Neural-network predictions (not simulated directly).

crystal	space group	functional	result
LiYMn3O8	P-31m	ML-r2SCAN+U	bulk modulus 139 GPa
Ni4 Sn4 Sr3	Immm, orthorhombic	ML-r²SCAN	formation energy -0.39 eV per atom